Calculated results with some random noise added

[approximate HSE06] theta-aluminum(III) oxide, vacancy–Mg defect pair (V(Al)–Mg(Al)) (remark: Mg_Al–v_Al(+2) can rearrange into a lower defect; the host may rearrange around Mg_Al–v_Al(+2); Mg_Al–v_Al can rearrange into a lower defect; the host may rearrange around v_Al(+1)): binding energy (positive if they attract) (Mg_Al(+1) + v_Al(+1) → Mg_Al–v_Al(+2)) = 0.44 eV
[approximate HSE06] hexagonal lanthanum sesquioxide, vacancy–N defect pair (V(O)–N(O)) (remark: N_O–v_O(+7) has rearranged away from the named sites; N_O–v_O(+7) may not be converged; the host may rearrange around N_O(+5); N_O(+5) may not be converged; a level of N_O–v_O may be missing): binding energy (positive if they attract) (N_O(+5) + v_O(+2) → N_O–v_O(+7)) = -0.45 eV
[approximate HSE06] monoclinic HfO2 in P21/c, Mg on Hf's site next to W on Hf's site (remark: the host may rearrange around Mg_Hf–W_Hf(+2)): transition level above valence band (+2/0) = 1.22 eV
[approximate HSE06] monoclinic zirconium(IV) oxide, N–Ga defect pair (N(O)–Ga(Zr)): transition level above valence band (+4/+3) = 0.67 eV
[approximate HSE06] diamond cubic Si in Fd-3m, N on Si's site next to N on Si's site: binding energy (positive if they attract) (N_Si(0) + N_Si(0) → N_Si–N_Si(0)) = 2.66 eV
[approximate HSE06] zinc blende carborundum, carbon divacancy (V(C)–V(C)): transition level above valence band (+4/+3) = 0.45 eV
[approximate r2SCAN] ordered ferroelectric hafnium zirconate, As hopping between interstitial positions, q=-1: migration barrier (along [0 0 1]) = 0.77 eV
[approximate r2SCAN] bulk 2H-tungsten(IV) sulfide, K hopping between interstitial positions, q=+1 (remark: r2SCAN's barrier changed by -0.36 eV from the smaller supercell to the larger, so it may not be converged in the cell's size): migration barrier (within the (0 0 1) plane) = 1.52 eV
[approximate r2SCAN] GaAs in F-43m, S migration by the vacancy mechanism, zinc-blende, on As's site, paired with a vacancy of As, charge +2 (remark: The guest and the vacancy have formal charges of one sign, so they may repel, and be kept together only by the definition): migration barrier (in all three dimensions) = 2.01 eV
[approximate r2SCAN] zircon-type hafnium(IV) silicate, Ag hopping between interstitial positions, q=0, unpaired electrons: 1: migration barrier (along [0 0 1]) = 0.01 eV
[approximate HSE06] gallium mononitride (GaN), Sc–F defect pair (Sc(Ga)–F(N)): binding energy (positive if they attract) (F_N(0) + Sc_Ga(0) → F_N–Sc_Ga(0)) = 0.83 eV
[approximate HSE06] monoclinic gallium sesquioxide, Zr–Sn defect pair (Zr(Ga)–Sn(Ga)): binding energy (positive if they attract) (between neutral defects) = -0.47 eV
[approximate HSE06] alpha-quartz silicon(IV) oxide, S–C defect pair (S(O)–C(Si)) (remark: C_Si–S_O(-2) can rearrange into a lower defect; some electrons of C_Si–S_O(-2) may be the host's own; C_Si–S_O can rearrange into a lower defect; the host may rearrange around C_Si–S_O(-2)): transition level above valence band (-1/-2) = 7.04 eV
[approximate HSE06] zinc monoxide (ZnO), S–Na defect pair (S(O)–Na(Zn)) (remark: Na_Zn–S_O(+5) can rearrange into a lower defect; the host may rearrange around Na_Zn–S_O(+5); Na_Zn–S_O(+5) may not be converged; a level of Na_Zn may be missing; the host may rearrange around S_O(+2)): binding energy (positive if they attract) (Na_Zn(-1) + S_O(+2) + 4 h⁺ → Na_Zn–S_O(+5)) = 4.57 eV
[approximate r2SCAN] indium monophosphide (InP), Ca hopping between interstitial positions, q=+2: migration barrier (in all three dimensions) = 1.22 eV
[approximate HSE06] hexagonal boron nitride, Be–Al defect pair (Be(B)–Al(B)) (remark: some electrons of Al_B(-2) may be the host's own): binding energy (positive if they attract) (Fermi level at the conduction band's bottom) = -0.72 eV
[approximate HSE06] zinc blende SiGe in F-43m, #216, Sn–P defect pair (Sn(Ge)–P(Si)), compositionally ordered alloy (remark: P_Si–Sn_Ge(+1) can rearrange into a lower defect; P_Si(+1) can rearrange into a lower defect; Sn_Ge(0) can rearrange into a lower defect): binding energy (positive if they attract) (Fermi level at the conduction band's bottom) = 0.39 eV
[approximate HSE06] CuAu-I ordered InGaAs2, Sn–Si defect pair (Sn(In)–Si(Ga)), compositionally ordered alloy: binding energy (positive if they attract) (between neutral defects) = -0.29 eV
[approximate HSE06] aluminium nitride (AlN), vacancy–Zr defect pair (V(N)–Zr(Al)): binding energy (positive if they attract) (between neutral defects) = 1.88 eV
[approximate HSE06] InGaZnO4 in P2/m, F on O's site next to Sn on In's site, an ordered alloy: binding energy (positive if they attract) (Fermi level at the conduction band's bottom) = -0.58 eV
[approximate r2SCAN] GeO2 in P42/mnm, Cl migration by the interstitial mechanism, rutile, charge -1 (remark: In r2SCAN a form with the displaced host atom further from the guest, or the host further rearranged, lies up to 0.3 eV below the lowest compact form): migration barrier (along [0 0 1]) = 0.3 eV